Approximate values from a learned model for real and hypothetical materials (not first-principles results):

When YB12 on InP(110) is calculated with ML-r2SCAN, the interfacial energy is 1.63 J/m².
When InAlAs$_2$(110) covered by Pd$_3$B is calculated with ML-r2SCAN, the interfacial energy is 0.27 J/m².
We ran ML-r2SCAN on InAlAs$_2$(001) covered by PtGe$_2$ and found that its interfacial energy is 0.65 J/m².
We ran ML-r2SCAN on InGaP$_2$(001) covered by IrSn$_2$ and found that its interfacial energy is 0.89 J/m².